Surrogate-model predictions for materials that may not exist (not first-principles results)

Calculations on CoBiTeO6 (P-31c, #163) with ML-r²SCAN+U yield a vibrational Helmholtz free energy at 200 K of 59.3 meV atom⁻¹.

With ML-r2SCAN meta-GGA, we obtain for intermetallic Rh5Hf7 (I4mm, #107) a vibrational Helmholtz free energy at 200 K of -9.9 meV atom⁻¹.

With ML-r²SCAN+U, we obtain for MgV(CO3)2 (R-3, #148) a vibrational Helmholtz free energy at 200 K of 104.2 meV atom⁻¹.

Calculations on PbCo2V2O8 (lead cobalt vanadium oxide) (Pc, #7) with ML-r²SCAN+U yield a vibrational Helmholtz free energy at 200 K of 53.5 meV atom⁻¹.

Calculations on intermetallic ZrTi2Ta (P4/mmm, #123) with ML-r2SCAN meta-GGA yield a vibrational Helmholtz free energy at 200 K of 2.2 meV atom⁻¹.

Calculations on CaLaMn2O6 (calcium lanthanum manganese oxide) (Pmn21, #31) with ML-r²SCAN+U yield a vibrational Helmholtz free energy at 200 K of 49.5 meV atom⁻¹.

Calculations on Si11Bi7As11 (Pc, #7) with ML-r2SCAN meta-GGA yield a vibrational Helmholtz free energy at 200 K of 9.7 meV atom⁻¹.

With ML-r2SCAN meta-GGA, we obtain for intermetallic Ti3Cu4Pd2 (P-62m, #189) a vibrational Helmholtz free energy at 200 K of 9.6 meV atom⁻¹.

Calculations on calcium chloride iodide (CaICl) (I-42m, #121) with ML-r²SCAN+rVV10 yield a vibrational Helmholtz free energy at 200 K of -12.9 meV atom⁻¹.

Calculations on ordered In3I2.5Br2.5O2 (P21, #4) with ML-r2SCAN meta-GGA yield a vibrational Helmholtz free energy at 200 K of -3.8 meV atom⁻¹.

Calculations on FeCrF6 (R-3) with ML-r²SCAN+U yield a vibrational Helmholtz free energy at 200 K of 48.1 meV atom⁻¹.

With ML-r2SCAN meta-GGA, we obtain for ordered Cs2ThSi1.5Sn1.5O9 (Cm, #8) a vibrational Helmholtz free energy at 200 K of 51.5 meV atom⁻¹.

Calculations on FrHF2 (I4/mcm, #140) with ML-r2SCAN meta-GGA yield a vibrational Helmholtz free energy at 200 K of 52.0 meV atom⁻¹.

With ML-r2SCAN meta-GGA, we obtain for PbTeF6 (P21/c, #14) a vibrational Helmholtz free energy at 200 K of 18.9 meV atom⁻¹.

Calculations on ordered Ba0.25Ca0.75S (P4/mmm, #123) with ML-r²SCAN+rVV10 yield a vibrational Helmholtz free energy at 200 K of 11.7 meV atom⁻¹.

Calculations on KLi3(NH2)4 (I-4) with ML-r2SCAN meta-GGA yield a vibrational Helmholtz free energy at 200 K of 173.8 meV atom⁻¹.

Calculations on intermetallic Sr2Al3AgAu (R-3m, #166) with ML-r2SCAN meta-GGA yield a vibrational Helmholtz free energy at 200 K of -2.6 meV atom⁻¹.

With ML-r2SCAN meta-GGA, we obtain for Er3Sn4Ge2Cl3O3F12 (P-1, #2) a vibrational Helmholtz free energy at 200 K of 22.0 meV atom⁻¹.

Calculations on Mg3InBO6 (R3m, #160) with ML-r2SCAN meta-GGA yield a vibrational Helmholtz free energy at 200 K of 76.5 meV atom⁻¹.

With ML-r2SCAN meta-GGA, we obtain for LuO(OH) (P1) a vibrational Helmholtz free energy at 200 K of 112.0 meV atom⁻¹.

With ML-r2SCAN meta-GGA, we obtain for MgCr2Se4 (magnesium chromium selenide) (Fd-3m, #227) a vibrational Helmholtz free energy at 200 K of 14.9 meV atom⁻¹.

With ML-r²SCAN+rVV10, we obtain for TlNbOBr4 (C2, #5) a vibrational Helmholtz free energy at 200 K of -7.9 meV atom⁻¹.

Calculations on Zn2Ge2SbAs3 (C2) with ML-r2SCAN meta-GGA yield a vibrational Helmholtz free energy at 200 K of 5.4 meV atom⁻¹.

Calculations on NiSi (P21/c) with ML-r2SCAN meta-GGA yield a vibrational Helmholtz free energy at 200 K of 35.8 meV atom⁻¹.